Approximate values from a learned model for possibly hypothetical materials (not calculations).

* LaCuTe2 in R-3m: ML-DFT (r2SCAN) conduction-band effective mass 0.54 m0